These calculated values have been blurred a little, so none is exact

crystal; symmetry; case; method; result
o-hafnium dioxide; Pca2₁, No. 29; carbon-on-oxygen substitution; approximate HSE; (−1/−2) level relative to the valence band maximum 2.92 eV
alpha-aluminium oxide; -; oxygen self-interstitial next to the oxygen self-interstitial; approximate HSE; (+2/+1) level relative to the valence band maximum 1.06 eV